Surrogate-model predictions for real and hypothetical materials (not first-principles results):

Within ML-r2SCAN with hybrid band edges, an a-Al0.9Hf0.1O1.55/single-layer MoSe2 gate stack (remark: a learned potential made the glass; this method failed a lab check) is found to have a conduction band offset (Al0.9Hf0.1O1.55 relative to MoSe2) of 1.81 eV.
Within ML-r2SCAN, tetragonal U2MoN2 [P42/mnm, #136] is found to have a ρ(300 K) of 56 μΩ cm.